{"compound": "(11-20) BaPtO3 surface", "space_group": "P6_3/mmc", "system": "from the bulk band edges", "method": "ML-r2SCAN meta-GGA", "E_vac − E_VBM [eV]": 5.63}
{"compound": "(011) GaSbO4 surface", "space_group": "C222_1", "system": "from the bulk band edges", "method": "ML-HSE06 hybrid DFT", "E_vac − E_VBM [eV]": 9.38}
{"compound": "(100) Sr2TiO4 surface", "space_group": "Fd-3m", "system": "from the bulk band edges", "method": "ML-HSE06 hybrid DFT", "E_vac − E_VBM [eV]": 6.24}
{"compound": "(001) GeO2 surface", "space_group": "Imm2", "system": "from the bulk band edges", "method": "ML-HSE06 hybrid DFT", "E_vac − E_VBM [eV]": 11.01}